Surrogate-model predictions

{"formula": "β-Ga2O3", "case": "substitutional Al on the Ga site and P substituting for O side by side", "xc": "ML-estimated HSE06", "stabilization energy of the pair in Al_Ga(0) + P_O(+3) → Al_Ga–P_O(+3) [eV]": 0.03}
{"formula": "c-Si", "case": "interstitial silicon beside a carbon atom at an interstitial site", "xc": "ML-predicted HSE06", "energy lowering upon pairing, C_i(0) + Si_i(0) → C_i–Si_i(0) [eV]": 3.27}
{"formula": "polar orthorhombic HfO2", "case": "Y on the Hf site beside Ag substituting for Hf", "xc": "surrogate HSE06", "binding energy for Ag_Hf(-2) + Y_Hf(-1) → Ag_Hf–Y_Hf(-3) [eV]": -0.15}
{"formula": "4H-SiC", "case": "As on Si's site next to Sb on C's site", "xc": "ML-predicted HSE06", "binding energy at E_F = the valence band's top [eV]": -0.54}
{"formula": "2H-WSe2", "sg": "P63/mmc", "case": "As_W-Nb_W complex", "xc": "ML-predicted HSE06", "energy released by the reaction As_W(+1) + Nb_W(-1) → As_W–Nb_W(0) [eV]": 0.38}
{"formula": "monoclinic ZrO2", "case": "K at a site normally held by Zr with Y occupying one Zr site as its nearest neighbour", "xc": "ML-predicted HSE06", "binding energy at E_F = the conduction band's bottom [eV]": -0.43}
{"formula": "quartz-type GeO2", "case": "Mg occupying one Ge site with the C-on-O substitution as its nearest neighbour", "xc": "ML-predicted HSE06", "binding energy (positive if they attract) (C_O(+2) + Mg_Ge(0) → C_O–Mg_Ge(+2)) [eV]": 5.35}
{"formula": "crystalline InGaZnO4, with Ga and Zn ordered in rows", "case": "nearest-neighbour configuration of Be on the In sublattice and one F atom in an interstitial position", "xc": "estimated HSE06", "binding energy evaluated at mid-gap [eV]": 0.19}
{"formula": "α-SnO", "sg": "P4/nmm", "case": "As on Sn's site next to Cl on O's site", "xc": "surrogate HSE06", "binding energy of the pair in charge state 0 [eV]": 0.61}
{"formula": "zircon, ZrSiO4", "case": "yttrium atom occupying a zirconium site beside a beryllium atom occupying a zirconium site", "xc": "ML-predicted HSE06", "stabilization energy of the pair in Be_Zr(0) + Y_Zr(-1) → Be_Zr–Y_Zr(-1) [eV]": 0.65}
{"formula": "wurtzite ZnO", "case": "single Sb atom replacing Zn and the Sn-on-Zn substitution on neighbouring sites", "xc": "ML-HSE06", "binding energy (positive if they attract) (Sb_Zn(+1) + Sn_Zn(+1) → Sb_Zn–Sn_Zn(+2)) [eV]": -0.22}
{"formula": "bixbyite Sc2O3", "case": "Sc vacancy beside Cu on the Sc site", "xc": "ML-HSE06", "pair binding energy at total charge -1 [eV]": 1.21}